Estimates, from a fitted model

# ML-estimated volume per atom [Å³]
SrH4RuCl2ON2 is 13.81
Ag4Cr4O3 is 13.46
Na2B2S7 is 20.3
Al9Ru2 [P21/c] is 15.75
Ti9Fe2B8Co18 is 10.66
BaCo2O4 is 13.60
MgS0.25Te0.75 is 29.9
DyTmAg2Ge2 is 20.2
C13Cl2Li4N2S is 13.91
Li2Zn2Se3O12 is 12.39
LaCoTaF is 18.33
BaMnSe2O6 is 15.90
La3S(IO2)3 [P63/m] is 21.5
IrSi2.8Ge0.2As3 is 18.21
Rb2HgCl4 is 32.6
Sr3As2S8 is 24.8
Mg3B4H12O3 is 8.93
YGa2Sb3 is 26.2
Ba2Li2AlP3O12 is 12.64
K5NbO5 is 19.32
Y2Si5Pd14 is 15.26
Cd2H16Na4O15S [C2/c] is 9.87
Li3Cd2GaB6O14 is 10.05
H6RhC6N2BrO2 is 12.61